Estimated by a model fitted to DFT

{"compound": "cadmium telluride (110) on silver indium selenide (101)", "method": "ML-predicted r2SCAN+rVV10", "W_sep [J m⁻²]": 0.53}
{"compound": "I41md TaP(103) on Pnma Pd3B(001)", "method": "ML-predicted r2SCAN+rVV10", "W_sep [J m⁻²]": 2.56}
{"compound": "Co2MnGe(110) on copper(110)", "method": "ML-predicted r2SCAN+rVV10", "W_sep [J m⁻²]": 3.3}
{"compound": "sodium(110)/indium tantalate (−111) interface", "method": "ML-predicted r2SCAN+rVV10", "remark": "this method failed a lab check: a work of adhesion's change between two substrates", "W_sep [J m⁻²]": 1.49}